Estimated by a model fitted to DFT

compound	symmetry	case	theory	remark	result
cubic GaAs	-	rhenium–cobalt defect pair (Re_Ga–Co_i)	ML-HSE06	shallow levels aren't counted	(2+/+) double donor level above the valence band 0.21 eV
zincblende InP	F-43m	fluorine–molybdenum defect pair (FP–MoIn)	estimated HSE06	shallow levels aren't counted	(3+/2+) triple donor level above the valence band 0.41 eV
rocksalt MgO	-	nitrogen–beryllium defect pair (N_O–Be_i)	ML-predicted HSE06	shallow levels aren't counted	(2+/+) double donor level above the valence band 0.58 eV
wurtzite AlN	P63mc	manganese–oxygen defect pair (Mn_Al–O_i)	ML-HSE06	shallow levels aren't counted	acceptor ionization energy (0/−) 2.61 eV
baddeleyite (ZrO2)	-	gallium–oxygen defect pair (Ga_Zr–O_i)	estimated HSE06	shallow levels aren't counted	(2+/+) double donor level above the valence band 0.54 eV
hexagonal BN	-	silver–gallium defect pair (AgB–GaB)	ML-HSE06	shallow levels aren't counted	acceptor ionization energy (0/−) 2.03 eV
hexagonal La2O3	-	vacancy–iron defect pair (V_La–Fe_i)	surrogate HSE06	shallow levels aren't counted	(2−/3−) triple acceptor level above the valence band 4.22 eV
zinc-blende ZnS	F-43m	B on Zn's site next to Zr on Zn's site	surrogate HSE06	shallow levels aren't counted	(3+/+) transition level above the valence band 1.83 eV
theta-Al2O3	-	hafnium–phosphorus defect pair (HfAl–PAl)	surrogate HSE06	shallow levels aren't counted	(3+/+) transition level above the valence band 3.57 eV
CuAu-I ordered InGaAs2	P-4m2	barium–iron defect pair (BaGa–FeGa), alloy in an ordered configuration	estimated HSE06	shallow levels aren't counted	(+/0) donor level above the valence band 0.13 eV
4H-SiC	P63mc	germanium–nickel defect pair (Ge_C–Ni_i)	ML-predicted HSE06	shallow levels aren't counted	(+/0) donor level above the valence band 1.18 eV
ZrSiO4	I41/amd	Ca on Si's site next to N on O's site	estimated HSE06	shallow levels aren't counted	(+/−) transition level above the valence band 2.33 eV
HfZrO4	Pc	sodium–tellurium defect pair (NaZr–TeO), alloy in an ordered configuration	estimated HSE06	shallow levels aren't counted	(4+/3+) transition level above the valence band 0.77 eV
monoclinic Ga2O3	-	vacancy–gallium defect pair (V_O–Ga_i)	surrogate HSE06	shallow levels aren't counted	(5+/3+) transition level above the valence band 1.47 eV
monoclinic HfO2	P21/c	interstitial F next to interstitial N	surrogate HSE06	shallow levels aren't counted	(2+/+) double donor level above the valence band 1.44 eV
2H-MoS2	P63/mmc	niobium–chromium defect pair (Nb_Mo–Cr_i)	ML-estimated HSE06	shallow levels aren't counted	(+/0) donor level above the valence band 1.19 eV
diamond cubic Si	Fd-3m	Fe on Si's site next to Ge on Si's site	ML-HSE06	shallow levels aren't counted	(+/0) donor level above the valence band 0.36 eV
C-type Y2O3	-	lutetium–vacancy defect pair (LuY–VO)	ML-HSE06	shallow levels aren't counted	(2+/+) double donor level above the valence band 3.12 eV
α-quartz SiO2	P3221	selenium–vacancy defect pair (SeO–VO)	estimated HSE06	shallow levels aren't counted	acceptor ionization energy (0/−) 7.38 eV
alpha-GaN	-	sulfur–oxygen defect pair (S_N–O_i)	ML-predicted HSE06	shallow levels aren't counted	(+/−) transition level above the valence band 2 eV
zinc-blende CdTe	F-43m	P on Te's site next to S on Te's site	ML-predicted HSE06	shallow levels aren't counted	(+/−) transition level above the valence band 0.2 eV
Ge-I	-	vacancy–nickel defect pair (V_Ge–Ni_i)	ML-estimated HSE06	shallow levels aren't counted	(−/2−) double acceptor level above the valence band 0.36 eV
bixbyite In2O3	Ia-3	sulfur–zinc defect pair (SO–ZnIn)	ML-estimated HSE06	shallow levels aren't counted	(3+/+) transition level above the valence band 1.42 eV
rutile SnO2	P42/mnm	Ag on Sn's site next to Se on O's site	estimated HSE06	shallow levels aren't counted	(+/0) donor level above the valence band 1.59 eV